# Learned estimates of DFT results for known or invented materials

When Pt3Sn(111) on NiGe(111) (MnP structure) is calculated with ML-r2SCAN+rVV10 (remark: this method failed a lab check), the separation work is 2.70 J/m2.
We ran ML-r2SCAN+rVV10 on Ca(111) on Si-ended CoSi(111) (FeSi structure) (remark: this method failed a lab check) and found that its separation work is 2.66 J/m2.